Surrogate-model predictions

According to surrogate HSE06, the W_Hf-Fe_i pair in polar orthorhombic HfO2 has a fixed-charge binding energy (q = -8) of -0.04 eV.